Machine-learning estimates, not calculations

ML-HSE06 hybrid DFT predicts that As_N-As_N in wurtzite AlN (No. 186) (remark: shallow levels aren't counted) has a (+1/0) charge transition level above the VBM of 1.97 eV.

estimated HSE06 hybrid DFT predicts that Ca_In-F_i in bixbyite In2O3 (No. 206) has an E_b (positive = bound) for neutral pair from neutral constituents of 0.84 eV.

ML-predicted HSE06 hybrid DFT predicts that Fe_Si-Zr_Si in low quartz (O2Si) has an E_b (positive = bound) for (Fe_Si–Zr_Si)′ formed from Fe_Si′ + Zr_Si^{×} of -0.02 eV.

ML-predicted HSE06 hybrid DFT gives Ni_W-N_i in 2H-Se2W (remark: shallow levels aren't counted) a (0/-1) charge transition level above the VBM of 0.99 eV.

estimated HSE06 hybrid DFT predicts that Ga on Zn's site next to Y on Zn's site in InGaZnO4 (P2/m) (an ordered alloy) has an E_b (positive = bound) for (Ga_Zn–Y_Zn)^{••} formed from Ga_Zn^{•} + Y_Zn^{•} of -0.29 eV.

ML-HSE06 hybrid DFT gives Cu_In-Ni_i in ZB InP an E_b (positive = bound) for (Cu_In–Ni_i)′′ formed from Cu_In′′ + Ni_i^{×} of 0.46 eV.

ML-HSE06 hybrid DFT predicts that S_C-Na_i in cubic diamond (C) has an E_b (positive = bound) for (S_C–Na_i)^{••} formed from S_C^{•} + Na_i^{•} of -0.73 eV.

ML-r2SCAN meta-GGA predicts that Co migration by the interstitial mechanism in SiC (P63mc) (4H, charge +1) has a migration barrier of 2.22 eV.

ML-estimated HSE06 hybrid DFT gives Al_Mg-F_i in B1 MgO an E_b (positive = bound) for p-type limit, E_F = E_v of -0.33 eV.

ML-predicted HSE06 hybrid DFT gives Mg_Al-Ni_i in alpha-Al2O3 (No. 167) an E_b (positive = bound) for (Mg_Al–Ni_i)^{×} formed from Mg_Al′ + Ni_i^{•} of 0.66 eV.

ML-HSE06 hybrid DFT gives Al_Sn-F_i in cassiterite (O2Sn) an E_b (positive = bound) for (Al_Sn–F_i)′ formed from Al_Sn′ + F_i^{×} of 0.59 eV.

ML-estimated r2SCAN meta-GGA gives chromium diffusing interstitially in polar orthorhombic HfO2 (No. 29) (q=+1) a migration barrier of 2.63 eV.

ML-predicted HSE06 hybrid DFT predicts that Al_Zr-Ca_Hf in ordered Hf0.5Zr0.5O2 (No. 7) (atomically ordered alloy) has an E_b (positive = bound) for E_F = E_v + E_g/2 of -0.08 eV.

estimated HSE06 hybrid DFT gives Ga_O-Zn_Zr in m-O2Zr an E_b (positive = bound) for neutral pair from neutral constituents of 5.64 eV.

ML-estimated HSE06 hybrid DFT predicts that Ga on Sb's site next to Ta on Ga's site in zinc-blende GaSb (F-43m) has an E_b (positive = bound) for (Ga_Sb–Ta_Ga)′ formed from Ga_Sb′ + Ta_Ga^{×} of 0.37 eV.

estimated HSE06 hybrid DFT gives Pd_Ge-F_i in Ge-I (remark: shallow levels aren't counted) a (0/-1) charge transition level above the VBM of 0.2 eV.

ML-HSE06 hybrid DFT predicts that Sr migration by the interstitial mechanism in GaN (P63mc) (wurtzite, charge +2) has a migration barrier of 1.3 eV.

ML-predicted HSE06 hybrid DFT gives C_O-F_i in bromellite (BeO) (remark: shallow levels aren't counted) a (+3/+2) charge transition level above the VBM of 1.48 eV.

ML-r2SCAN meta-GGA predicts that Ti migration by the interstitial mechanism in BAs (F-43m) (zinc-blende, charge +3) has a migration barrier of 2.65 eV.

surrogate r2SCAN meta-GGA gives selenium diffusing interstitially in zinc-blende SZn (No. 216) (q=+4) a migration barrier of 1.76 eV.

surrogate HSE06 hybrid DFT gives Mo_Ga-Sc_Ga in monoclinic Ga2O3 an E_b (positive = bound) for (Mo_Ga–Sc_Ga)^{×} formed from Mo_Ga^{×} + Sc_Ga^{×} of 0.05 eV.

estimated HSE06 hybrid DFT gives S_O-Ni_i in zircon-type HfO4Si an E_b (positive = bound) for (S_O–Ni_i)^{×} formed from S_O^{×} + Ni_i^{×} of 0.63 eV.

ML-predicted HSE06 hybrid DFT predicts that aluminum diffusing interstitially in cuprite Cu2O (No. 224) (q=+3) has a migration barrier of 0.77 eV.

ML-estimated HSE06 hybrid DFT gives I_N-Co_i in sinoite (N2OSi2) an E_b (positive = bound) for (I_N–Co_i)^{•} formed from I_N^{×} + Co_i^{•} of 0.58 eV.